ML-r²SCAN+rVV10 predicts that a RbIr4Al3Sn(001) slab in P4/nmm, #129 has a work function φ of 1.9 eV.
ML-r²SCAN+rVV10 gives a La2YTe4(101) slab in I-42d, #122 a work function φ of 3.5 eV.
ML-r²SCAN+rVV10 gives the (041) surface of Y3NbO in Cmcm a work function φ of 3.2 eV.
ML-r2SCAN meta-GGA gives a UGaBi6Pt4(100) slab in I4mm, #107 a work function φ of 4.1 eV.